Rough figures, taken from calculations and perturbed at random.

The value we adopt for the approximate r2SCAN solute energy relative to the main interface site (Ge site, third atomic layer on the Ge side) of boron replacing germanium or silicon at the interface of Si0.5Ge0.5 grown on (001)-oriented germanium (1.55×10¹⁴ per cm²) (remark: the alloy is an ordered stand-in) is about 0.04 eV.
Entry for N in place of Ge or Si at the interface of Ge on Si(001) (1.69×10¹⁴ per cm²) (remark: another sort of site lies lower): approximate HSE06 E(interstitial at interface) − E(main interface site) = about -0.27 eV.
The predicted site energy when replacing gallium in the interior of GaAs, with the main interface site taken as zero for Si in place of Al or Ga at the interface of Al0.5Ga0.5As on GaAs(001) (1.56×10¹⁴ per cm²), using approximate HSE06, is about 0.0 eV.
System: the Si0.5Ge0.5/Si(110) heterostructure with an interfacial Ge or Si atom replaced by Bi (1.19×10¹⁴ per cm²) (remark: the alloy is an ordered stand-in); functional: approximate r2SCAN; energy with respect to the main interfacial site when replacing Si in the first atomic layer of silicon: about 0.0 eV.
Approximate HSE06 predicts the E(interstitial at interface) − E(main interface site) for H as an interstitial at the interface of AlAs on GaAs(001) (1.56×10¹⁴ per cm²) (remark: a nearly equal site gives another shift) to be about 0.0 eV.
At the approximate r2SCAN level, the energy change on moving the impurity from the main interface site to the gallium site in the eighth atomic layer of In0.5Ga0.5P for Fe in place of Al, Ga or In at the interface of In0.5Al0.5P on In0.5Ga0.5P(001) (1.55×10¹⁴ per cm²) is 0.0 eV.
Within the approximate r2SCAN approximation, the E(N site, 4th atomic layer of GaN) − E(main interface site) for C in place of N at the interface of In0.25Ga0.75N on GaN(0001) (2.85×10¹⁴ per cm²) takes the value about 0.2 eV.
If you need the ΔE (main interface site → interstitial site in bulk AlN) for the copper interstitial at the interface between AlN and the GaN(0001) substrate (2.85×10¹⁴ per cm²), approximate r2SCAN gives 0.58 eV.
The entry for B substituting for Ga or In at the In0.5Ga0.5P/GaAs(001) interface (1.56×10¹⁴ per cm²) records the approximate r2SCAN site energy when replacing gallium in the interior of GaAs, with the main interface site taken as zero as about 0.09 eV.
Within approximate r2SCAN, the substitutional dopant energy in the sixth silicon atomic layer from the interface, referenced to the primary interface site for Zn in place of Ge or Si at the interface of Ge on Si(111) (1.95×10¹⁴ per cm²) comes to about 0.87 eV.
The approximate r2SCAN value of the energy of the substitutional solute deep inside the Si region, relative to the primary interface site for an interfacial Al_Ge or Al_Si defect in the Ge/Si(111) heterostructure (1.95×10¹⁴ per cm²) is about 0.6 eV.
Question: For Li_i at the Ge/Si(111) heterointerface (1.95×10¹⁴ per cm²), what is the E(interstitial at interface) − E(main interface site) in approximate r2SCAN? Answer: about -0.03 eV.
In this work, the relative energy E_rel at the gallium site in the 1st atomic plane of GaAs (main interface site taken as zero) for Zn substituting for Al or Ga at the Al0.25Ga0.75As/GaAs(001) interface (1.56×10¹⁴ per cm²) at the approximate HSE06 level is about 0.01 eV.
The approximate r2SCAN site energy when replacing silicon in the interior of Si0.5Ge0.5, with the main interface site taken as zero for the Si0.5Ge0.5/Si(001) heterostructure with an interfacial Ge or Si atom replaced by P (1.69×10¹⁴ per cm²) (remark: the alloy is an ordered stand-in) is 0.14 eV.
Turning to Sn substituting for Al, Ga or In at the In0.5Al0.5P/In0.5Ga0.5P(001) interface (1.55×10¹⁴ per cm²), the approximate r2SCAN relative energy E_rel at the indium site in the 1st atomic plane of In0.5Al0.5P (main interface site taken as zero) amounts to about 0.00 eV.
The ΔE (main interface site → interstitial site in bulk GaAs) obtained with approximate r2SCAN for an interstitial O atom at the GaAs-on-Ge(110) interface (1.46×10¹⁴ per cm²) is about 0.7 eV.
